crystal & space group & case & theory & remark & result \\
\hline
Cu2GaAlTe4 & I-4 & Cu-on-Ga antisite defect (Cu_Ga), in the growth that favours it most & ML-r2SCAN+rVV10 with HSE06 band edges & further charges may be stable & energy of defect formation with the Fermi level at the gap centre -0.04 eV \\
magnesium molybdate (MgMoO4) & C2/m & vacancy on the Mg sublattice (V_Mg), in the growth that favours it most & ML-r2SCAN with HSE06 band edges & further charges may be stable & energy of defect formation with the Fermi level at the gap centre 2.45 eV \\
Ga3AlSb4 & P-43m & Al vacancy, in the growth that favours it most & ML-r2SCAN+rVV10 with HSE06 band edges & further charges may be stable & energy of defect formation with the Fermi level at the gap centre 2.03 eV \\
bismuth niobate (BiNbO4) & Pnna & W-on-Nb substitution (W_Nb) & an ML model of the study of a defect (r2SCAN, against HSE06's band edges) & further charges may be stable & defect formation energy at mid-gap under the most favorable growth conditions -1.07 eV \\
Ho4Al2O9 & P21/c & interstitial O, in the growth that favours it most & ML-r2SCAN with HSE06 band edges & further charges may be stable & energy of defect formation with the Fermi level at the gap centre 0.78 eV \\
CaMgGe2O6 & C2/c & Sb-on-Ge substitution (Sb_Ge), in the growth that favours it most & ML-r2SCAN with HSE06 band edges & further charges may be stable & energy of defect formation with the Fermi level at the gap centre 1.09 eV \\
AsSeS & C2 & S on Se's site, in the growth that favours it most & ML-r2SCAN+rVV10 with HSE06 band edges & further charges may be stable & energy of defect formation with the Fermi level at the gap centre -0.04 eV \\
Sr2TaN3 & C2/c & Ta on Sr's site, in the growth that favours it most & ML-r2SCAN with HSE06 band edges & further charges may be stable & energy of defect formation with the Fermi level at the gap centre 0.97 eV \\
H2CO3 & C2/c & N-on-H substitution (N_H), in the growth that favours it most & ML-r2SCAN with HSE06 band edges & further charges may be stable & energy of defect formation with the Fermi level at the gap centre 1.70 eV \\
Sb16Se21S3 & P-1 & N on Sb's site & an ML model of the study of a defect (r2SCAN+rVV10, against HSE06's band edges) & further charges may be stable & defect formation energy at mid-gap under the most favorable growth conditions 2.64 eV \\
MgCd2S3 & Imm2 & Sm on Mg's site, in the growth that favours it most & ML-r2SCAN with HSE06 band edges & further charges may be stable & energy of defect formation with the Fermi level at the gap centre 0.55 eV \\
Bi2WO6 & Pca21 & Pb on Bi's site & an ML model of the study of a defect (r2SCAN, against HSE06's band edges) & further charges may be stable & defect formation energy at mid-gap under the most favorable growth conditions 0.54 eV \\